crystal, symmetry, theory, electronic part of the polarisability (αel) [Å³ per formula unit]
hexagonal In2TeSe, No. 187, ML-r2SCAN and r2SCAN+rVV10, 20.8
orthorhombic SrSc2O4, No. 62, ML-HSE, 10.3
triclinic Pb2PO4, No. 2, ML-PBEsol+U, 16.2
MgGa2SiAs4, I-42m, ML-r²SCAN, 33.2
SrCa2B12O21, Pm, ML-HSE, 30.2
Pb2DyAl3O8, Pn-3m, ML-r²SCAN, 23.9
orthorhombic Sn2VO4, No. 43, ML-HSE, 15.8
orthorhombic Mg2BeTe3, No. 36, ML-r2SCAN and r2SCAN+rVV10, 25.1
monoclinic CaAu2(SO4)4, No. 12, ML-HSE, 30.5
CsRbMn2Ge4O12, P-3, ML-r2SCAN+U and HSE06, 30.1
tetragonal Ti3Pd4Bi2Sb2, No. 121, ML-r²SCAN, 49.4
Ba4Zn6Se5S5, P4/mmm, ML-r2SCAN and r2SCAN+rVV10, 70
monoclinic Nd2Ni2O5, No. 15, ML-PBEsol+U, 16.2
rhombohedral Ba2(PO3)(OH)3, No. 160, ML-r²SCAN, 14.4
orthorhombic MgMnTeO4, No. 62, ML-r2SCAN+U and HSE06, 10.1
tetragonal BaAg2O2, No. 141, ML-HSE, 12.7